Crystal  Space group  Case  Functional  Remark  Result
SiGe (001)–Pd<sub>5</sub>B<sub>2</sub> interface  -  -  ML-r2SCAN with HSE06 band edges  this method failed a lab check  Schottky barrier Φ<sub>n</sub> 0.7 eV
amorphous Si–C–N (38 at.% Si, 56 at.% C and 6 at.% N, 2.691 g/cm3)  -  -  ML-r2SCAN+rVV10  a learned potential made the glass  Young's modulus (Y) 254 GPa
Hf12PN15  R3  -  ML-r²SCAN  -  bulk modulus B<sub>0</sub> 211 GPa
monoclinic KTaN<sub>2</sub>  Cm  -  ML-HSE  without LO-TO splitting  highest Γ-point phonon frequency 953 cm⁻¹
chalcopyrite-type CuPN<sub>2</sub>  -  point defect Mn<sub>Cu</sub>  ML-r2SCAN with HSE06 band edges  further charges may be stable  (1+/0) CTL above the VBM 3.2 eV
tetragonal Y<sub>3</sub>Ta<sub>4</sub>BO<sub>16</sub>  I-4  point defect B<sub>i</sub>, at the chemical potential limit most favorable to the defect  ML-r2SCAN with HSE06 band edges  further charges may be stable  formation energy ΔE<sub>f</sub> with the Fermi level at the center of the bandgap -0.6 eV
tetragonal NaAg<sub>2</sub>PSe<sub>4</sub> (1 0 0) surface  I-42m  -  ML-r2SCAN+rVV10  -  E<sub>vac</sub> − E<sub>VBM</sub> 5.4 eV
amorphous Ta<sub>0.37</sub>Nb<sub>0.29</sub>Ge<sub>0.25</sub>Si<sub>0.09</sub>O<sub>2.33</sub>  -  -  ML-r2SCAN+rVV10  a learned potential made the glass  Young's modulus (Y) 70 GPa
ZrSe<sub>2</sub> (0001) [P-3m1] on HfO<sub>2</sub> (101) [P4<sub>2</sub>/nmc]  -  -  ML-r2SCAN+rVV10  this method failed a lab check  work of separation 0.4 J/m^2
amorphous In<sub>0.15</sub>Ga<sub>0.14</sub>Te<sub>0.71</sub>  -  -  ML-r2SCAN+rVV10  a learned potential made the glass  energy of formation ΔE<sub>f</sub> -0.2 eV/atom
tetragonal Ca<sub>2</sub>InBi<sub>5</sub>  I4/mmm  -  ML-r2SCAN+rVV10  -  bulk modulus B<sub>0</sub> 47 GPa
Os(0001) on VN(110) (rock salt structure)  -  -  ML-r2SCAN+rVV10  this method failed a lab check  work of separation 4.3 J/m^2
C20H16F2Ge  Cc  -  ML-r2SCAN+rVV10  -  estimated band gap 3.5 eV
junction between InAsP (P content 37.5%) and CdS<sub>0.6875</sub>Se<sub>0.125</sub>Te<sub>0.1875</sub>, (110) orientation, at the in-plane lattice constant of InP  -  -  ML-HSE06 + SOC  this method failed a lab check  CBM of CdS<sub>0.6875</sub>Se<sub>0.125</sub>Te<sub>0.1875</sub> relative to InAs<sub>0.625</sub>P<sub>0.375</sub> 0.1 eV
In0.1875Al0.8125As0.625P0.375/GaAs on In0.375Al0.625P(001)  -  -  ML-HSE06 + SOC  this method failed a lab check  CBM of GaAs relative to In<sub>0.1875</sub>Al<sub>0.8125</sub>As<sub>0.625</sub>P<sub>0.375</sub> 0.0 eV
orthorhombic SrCl<sub>2</sub> (1 1 0) surface  Pbcn  -  ML-r²SCAN  -  E<sub>vac</sub> − E<sub>VBM</sub> 7.4 eV